Machine-learning estimates (not first-principles results)

Within ML-DFT-r2SCAN, hexagonal Ho2Hf3Al3Zn3Pd2Pt2 (P-62m, no. 189) (remark: 4f levels left out) is found to have a predicted bandgap of 0.00 eV.
A neutral Te vacancy in Ag2InAlTe2Se2 (C2) (Te-rich) was studied in ML-r2SCAN+rVV10, where its E_f equals 2.11 eV.
Within ML-r2SCAN+rVV10, hexagonal TiNb2S6 (P63/mcm, no. 193) is found to have a bulk modulus K of 45.9 GPa.
LaCu2 on AlP(001) was studied in ML-DFT-r2SCAN, where its interface energy per unit area equals -0.64 J/m².